Rough figures, taken from calculations and perturbed at random

We ran approximate HSE06 on the In_Hf-Li_i pair in m-HfO2 and found that its binding energy of the neutral pair is 5.27 eV.